ML-DFT-r2SCAN gives melt-quenched amorphous Si0.9Sr0.1O1.577N0.215 (remark: a learned potential made the glass) a formation energy of -2.7 eV/atom.
ML-revTPSS predicts that orthorhombic TiYSm2Ge2 (space group Pbam, no. 55) has an energy of formation of -0.7 eV/atom.
ML-r²SCAN+U predicts that tetragonal FeTlCO4 (space group P4/nmm, no. 129) has a hole mass of 2.3 m_e.
ML-r²SCAN+rVV10 gives a (010) slab of monoclinic CrGeS (space group P21/c, no. 14) a surface energy of 1.0 J/m2.
ML-DFT-r2SCAN gives a (011) slab of triclinic Au15Ga3In7 (space group P1, no. 1) a work function of 4.4 eV.
ML-DFT-r2SCAN gives melt-quenched amorphous Te52C16H18N14 (1.949 g/cm3) (remark: a learned potential made the glass) a static dielectric constant of 20.
ML-DFT-r2SCAN gives tetragonal CuW4Ta5 (space group P4/mmm, no. 123) an energy of formation of 0.0 eV/atom.
ML-DFT-r2SCAN predicts that Y6Sc15In2Ni9Ir8 (space group Cm) has a plasma frequency of 2.0 eV.
ML-r²SCAN with HSE06 band edges predicts that nickel on the tantalum site (Ni_{Ta}) in triclinic Ta2SrO6 (space group P-1, no. 2) (remark: further charges may be stable) has a transition level above valence band (+1/0) of 1.1 eV.
ML-r²SCAN+U+rVV10 gives Al2NbSO4Cl8 (space group C2/m) a predicted band gap of 2.0 eV.
ML-DFT-r2SCAN predicts that melt-quenched amorphous Si0.66Al0.34O1.242N0.392 (remark: a learned potential made the glass) has a formation energy of -2.4 eV/atom.
ML-r²SCAN+rVV10 predicts that triclinic GaInZnTeS3 (space group P1, no. 1) has a hole mass of 0.8 m_e.